Predictions of a model fitted to DFT for real and hypothetical materials (not calculations).

With ML-r2SCAN+rVV10, we obtain for C26H22N4O4 (P-1) an effective mass of holes of 8.3 m_0.
With ML-r2SCAN+rVV10 with HSE06 band edges, we obtain for the cubic Si(111)/hexagonal ZnO(10-10) interface an E<sub>v</sub>(film) - E<sub>v</sub>(substrate) of 2.24 eV.
With ML-r2SCAN with HSE06 band edges, we obtain for Yb<sub>3</sub>Ge<sub>5</sub> on top of ZnO(10-10) (remark: this method failed a lab check) an n-SBH of -0.27 eV.
Calculations on the (10-13) surface of CeAu2In (P63/mmc) with ML-RPBE yield a ΔE_O (RPBE) of -1.85 eV.
Calculations on orthorhombic Sr<sub>4</sub>NiSn<sub>3</sub>WO<sub>13</sub> (Fdd2) with ML-r2SCAN+U yield an effective mass of holes of 4.2 m_0.
With ML-r2SCAN with HSE06's shift, we obtain for amorphous Al<sub>34</sub>S<sub>15</sub>Se<sub>51</sub> (remark: a learned potential made the glass; this method failed a lab check) an estimated Tauc band gap of 2.65 eV.
Calculations on bilayer HgCdAsBr with ML-r2SCAN+rVV10 (remark: this method failed a lab check) yield a separation work of 0.356 J/m^2.
Calculations on the (10-1) face of monoclinic Ca<sub>2</sub>FeVO<sub>6</sub> (P2<sub>1</sub>/c) with ML-r2SCAN+U+rVV10 yield a valence band maximum below the vacuum level of 6.17 eV.
With ML-DFT-HSE06, we obtain for orthorhombic Ge<sub>2</sub>ON<sub>2</sub> (Cmc2<sub>1</sub>) a static dielectric constant κ of 7.1.
Calculations on Te replacing As in monoclinic BeAs<sub>2</sub> (C2/c) with ML-DD-RSH-CAM (remark: further charges may be stable) yield a transition level ε(0/−1) measured from the VBM of 1.19 eV.
With an ML model of a learned potential, we obtain for amorphous Si<sub>0.56</sub>Sr<sub>0.35</sub>Ti<sub>0.09</sub>O<sub>1.65</sub> a mass density ρ<sub>m</sub> of 3.24 g cm⁻³.
With ML-r2SCAN+rVV10, we obtain for the (010) face of orthorhombic BSBr (Pca2<sub>1</sub>) a valence band maximum below the vacuum level of 6.63 eV.
With ML-r2SCAN+rVV10 with HSE06 band edges, we obtain for Fm-3m NaF(100) on Pnna SnWO4(010) an E<sub>v</sub>(film) - E<sub>v</sub>(substrate) of -3.58 eV.
Calculations on a VTe<sub>2</sub> contact to 1L PtS<sub>2</sub> with ML-r2SCAN+rVV10 yield an ideal work of separation (unrelaxed) of 0.29 J/m^2.
With ML-DFT-r2SCAN, we obtain for AgZn on top of Si(111) an interface energy of 0.79 J/m^2.
Calculations on F-43m ZnS(111)A on Fm-3m RbCl(100) with ML-r2SCAN+rVV10 (remark: this method failed a lab check) yield an interface separation energy of 0.43 J/m^2.
With ML-r2SCAN with HSE06 band edges, we obtain for ZrMo<sub>2</sub> on top of Si(111), with Sn segregated at the interface (remark: this method failed a lab check) an n-SBH of 0.34 eV.
Calculations on La on Na's site in Na3LaO3 (P-31m) with ML-r2SCAN with HSE06 band edges (remark: further charges may be stable) yield a transition level ε(0/−1) measured from the VBM of 4.35 eV.
With ML-DFT-r2SCAN, we obtain for P as a dilute alloying solute in cubic Pt (Fm-3m) a dissolution energy from the elemental solute of 0.37 eV.
With ML-DFT-r2SCAN, we obtain for cubic ordered MgAl<sub>0.75</sub>Ga<sub>0.25</sub> (Im-3m) a formation energy per atom of 0.03 eV per atom.
With ML-DFT-r2SCAN, we obtain for Ge and Se on each other's sites in Ge(SeO3)2 (P21/c) (charge: 0) a formation energy of a pair of neighbouring anti-site defects of 3.67 eV.
Calculations on a H interstitial defect in orthorhombic SiB<sub>3</sub> (Imma) with an ML model of the study of a defect (r2SCAN, against HSE06's band edges) (remark: further charges may be stable) yield a defect formation enthalpy at mid-gap E<sub>F</sub> under the growth conditions most favourable to the defect of 1.29 eV.
Calculations on the (101) face of orthorhombic VRhB<sub>2</sub> (Pnma) with ML-DFT-r2SCAN yield a surface energy of 2.62 J/m^2.
Calculations on In0.0625Ga0.9375As/In0.375Al0.625P on GaP(001) with ML-HSE06 with spin–orbit coupling (remark: this method failed a lab check) yield an E<sub>c</sub>(second layer) - E<sub>c</sub>(first layer) of -0.28 eV.